ML estimates for possibly hypothetical materials

interface between Mg$_{2}$Er and ZnO(10$\bar{1}$0) by ML-r2SCAN → interface energy -6.58 J/m²
interface between LaCu$_{2}$ and AlGaAs$_{2}$(001) by ML-r2SCAN → interface energy -1.14 J/m²
interface between ScP and BP(001) by ML-r2SCAN → interface energy 1.52 J/m²
interface between GdSi and Ge(100) by ML-r2SCAN → interface energy -0.06 J/m²
Mg2Au on AlSb(110) by ML-r2SCAN → interface energy 0.50 J/m²
interface between TiSi and GaSb(100) by ML-r2SCAN → interface energy 1.15 J/m²
WB on AlP(001) by ML-r2SCAN → interface energy 1.96 J/m²
interface between VZn$_{3}$ and GaN(10$\bar{1}$0) by ML-r2SCAN → interface energy 1.52 J/m²
CoSi2 on ZnO(10-10) by ML-r2SCAN → interface energy 0.44 J/m²
interface between ZrTe$_{3}$ and Ge(111) by ML-r2SCAN → interface energy 0.47 J/m²
interface between ZrGe$_{2}$ and In$_{2}$AsP(001) by ML-r2SCAN → interface energy -0.09 J/m²
interface between MoB and 4H-SiC(000$\bar{1}$) by ML-r2SCAN → interface energy 2.40 J/m²
interface between Be$_{5}$Au and InAlP$_{2}$(110) by ML-r2SCAN → interface energy 0.89 J/m²
interface between LaSi and CdSe(10$\bar{1}$0) by ML-r2SCAN → interface energy -1.45 J/m²
interface between ScCu and SiGe(100) by ML-r2SCAN → interface energy -0.84 J/m²
interface between Hf and AlAs(001) by ML-r2SCAN → interface energy -0.04 J/m²
interface between TaIr and diamond(111) by ML-r2SCAN → interface energy 3.65 J/m²
interface between PtGe and O-terminated diamond(100) by ML-r2SCAN → interface energy -0.89 J/m²
ScB2 on GaP(001) by ML-r2SCAN → interface energy 0.73 J/m²
Sc5Si3 on Si(110), with segregated Ge by ML-r2SCAN → interface energy 0.59 J/m²
VNi3 on AlGaSb2(110) by ML-r2SCAN → interface energy 0.64 J/m²
interface between RhO$_{2}$ and CdSe(0001) by ML-r2SCAN → interface energy -0.03 J/m²
interface between TiAl and Si(100), with H segregation by ML-r2SCAN → interface energy 0.40 J/m²
interface between RhSi and 6H-SiC(0001) by ML-r2SCAN → interface energy 1.74 J/m²
interface between Yb and ZnO(000$\bar{1}$) by ML-r2SCAN → interface energy -7.03 J/m²
interface between Ti$_{3}$AlC$_{2}$ and Ga$_{2}$AsP(001) by ML-r2SCAN → interface energy -0.87 J/m²
interface between ScPd$_{3}$ and AlGaAs$_{2}$(001) by ML-r2SCAN → interface energy 0.45 J/m²
interface between V$_{2}$C and 6H-SiC(000$\bar{1}$) by ML-r2SCAN → interface energy 2.72 J/m²
interface between Ca$_{5}$Au$_{2}$ and BP(001) by ML-r2SCAN → interface energy -0.26 J/m²
Ti5Ge3 on GaSb(110) by ML-r2SCAN → interface energy 0.89 J/m²
interface between Pt$_{2}$Ge and 4H-SiC(000$\bar{1}$) by ML-r2SCAN → interface energy 0.57 J/m²
interface between Yb$_{3}$Ge$_{5}$ and AlGaAs$_{2}$(110) by ML-r2SCAN → interface energy 0.09 J/m²